1. Zr2HfS6 in Cmcm: ML-r2SCAN+rVV10 vibrational free energy (50 K) 40.0 meV/atom
2. Ho3TaNb2O12 in C2: ML-r2SCAN vibrational free energy (50 K) 66.2 meV/atom